None of the values below was calculated or measured; each is a machine-learned estimate of what the named method would yield. Some random noise has been added.

The relaxed separation work (lower of the values for leaving the impurity on the film or on the substrate) obtained with ML-estimated r2SCAN+rVV10 for a layer of Cr(110) on a substrate of rock salt-type KCl(110) with an amount of C equivalent to 0.17 ML sandwiched between them (remark: this method failed a lab check: a work of adhesion's change between two substrates) is 0.4 J/m².
Estimated segregation energy per dopant atom for substitutional P on the Si site located at the Si(001)/Au2Ga (relaxed from COD 1510410) boundary (remark: an idealized interface) (ML-estimated r2SCAN): about -0.90 eV.
Entry for the Rh(111)/MoN(10-11) (δ-MoN structure) interface with 14.0 atoms of S per square nanometre (remark: not checked against measurements): ML-estimated r2SCAN relaxed work of separation (impurity left on the energetically preferred surface) = 1.8 J/m².
The ML-estimated HSE06 functional places the incremental binding energy (separate cluster and interstitial minus the combined complex, all neutral) for Zn at an interstitial site bound to a cluster of two Be substituted next to a vacancy in germanium at 3.2 eV.
The ML-estimated HSE06 data give the neutral-pair binding energy (positive when the pair is more stable than its separate neutral parts) for a single Ni interstitial paired with Co at a site normally held by In at nearest-neighbour distance in zinc-blende InP as 1.0 eV.
Our ML-estimated r2SCAN estimate of the interface segregation energy (lowest-energy interface site minus semiconductor bulk site) for the Au_i defect at the buried interface of V3Rh-covered SiGe(001) (remark: an idealized interface) is -3.1 eV.
For the Pd(111)/Pt-ended PtCoO2(0001) (delafossite structure) interface with 0.86 ML of O (remark: this method has passed no lab check, and failed one on pairs that react), the ML-estimated r2SCAN+rVV10 relaxed film-substrate work of separation is about 3.1 J/m².
For a system consisting of In on the Si sublattice sitting between the ScRh3 film and the Si(001) surface (remark: an idealized interface), the ML-estimated r2SCAN interface segregation energy (referenced to the dopant inside the semiconductor, negative if the best interface site attracts it) is -1.26 eV.
For an interstitial Mo atom and an extra Ag atom between lattice sites side by side in Si, the binding energy (cost of moving the two defects far apart, all species neutral) at the ML-estimated HSE06 level of theory is 0.5 eV.
For the Be-on-Si substitution at the Si(001) face beneath a layer of amorphous In0.9P0.1O1.6 (remark: an idealized interface; a learned potential made the glass), the best-site segregation energy expected from ML-estimated r2SCAN is -2.26 eV.
ML-estimated r2SCAN+rVV10 | an interface holding O at a dose of 7.1e14 cm^-2 between Na(110) and TiSi2(001) (C54 structure) (remark: this method has passed no lab check, and failed one on pairs that react) | separation energy per unit area (after relaxation, impurity kept on the side that minimizes the energy) | about 1.5 J/m²
